Neural-network predictions for possibly hypothetical materials

ML-r2SCAN meta-GGA run on Na3Ti6Co5Sb4As2 (C2/m, no. 12) finished: orientation-averaged linear expansion coefficient α(300 K) = 12.4 ppm/°C
an ML model of a dielectric-dependent hybrid+SOC run on YScO3/K0.5Ag0.5SbO3 on KTaO3(001) (remark: this method failed a lab check) finished: ΔEv (YScO3 relative to K0.5Ag0.5SbO3) = -0.53 eV
ML-r2SCAN+rVV10 run on MgSb2O6(100)/Ba2SnO4(001) interface (remark: this method failed a lab check) finished: work of separation (WoS) = 0.45 J m-2
ML-r2SCAN+rVV10 run on Cs2Sr3Zn14As12 (P1, no. 1), temperature: 300 finished: Tr(κL)/3 of the isotopically pure material at 300 K (BTE, r2SCAN functional) = 1.21 W/m-K
ML-r2SCAN+rVV10 run on Zr42O5.8N52.2 glass (remark: a learned potential made the glass) finished: mass density ρm = 5.61 g/cm3
ML-r2SCAN meta-GGA run on Re3Rh deposited on Al2O3 (remark: a learned potential made the glass; this method failed a lab check) finished: effective work function of the metal on the dielectric = 4.45 eV
ML-r2SCAN meta-GGA run on crystalline Hf3TaC4 deposited on Al2O3, with 4.5 O/nm² at the interface (remark: a learned potential made the glass; this method failed a lab check) finished: effective work function of the metal on the dielectric = 3.73 eV
ML-HSE06+SOC run on In0.125Al0.875As0.8125Sb0.1875/In0.4375Al0.125Ga0.4375As heterojunction grown on InP(110) (remark: this method failed a lab check) finished: ΔEv (In0.125Al0.875As0.8125Sb0.1875 relative to In0.4375Al0.125Ga0.4375As) = -0.13 eV
ML-r2SCAN+rVV10 run on bilayer AgGaP2Se6 (remark: this method failed a lab check) finished: reversible work of separation per unit interface area = 0.266 J m-2
ML-r2SCAN+rVV10 run on B-Ba-Al-O glass (cation ratio B:Ba:Al = 42:38:20) (remark: a learned potential made the glass) finished: mass density ρm = 3.99 g/cm3
ML-r2SCAN+rVV10 run on Li7IBrClO2 (P-6m2) finished: predicted E_gap = 4.21 eV
ML-r2SCAN with HSE06 band edges run on MoP on AlGaN2(10-10) (remark: this method failed a lab check) finished: electron Schottky barrier = 1.42 eV
ML-r2SCAN meta-GGA run on La2ScTaO7 (Imma, no. 74) finished: mh* = 1.81 m_0
ML-r2SCAN+rVV10 with HSE06 band edges run on SrAu2O4(110)/CdP2(110) heterostructure, coincidence cell 3 finished: ΔEv (SrAu2O4 relative to CdP2) = -1.18 eV
ML-HSE06+SOC run on InxGa1−xAs (x = 0.3125)/In0.125Ga0.875As0.8125Sb0.1875 heterojunction grown on InP(110) (remark: this method failed a lab check) finished: ΔEc (In0.125Ga0.875As0.8125Sb0.1875 relative to In0.3125Ga0.6875As) = 0.14 eV
ML-r2SCAN meta-GGA run on YHf2(CN2)N3 (C2/m), (20-1) surface finished: surface energy γ = 0.94 J m-2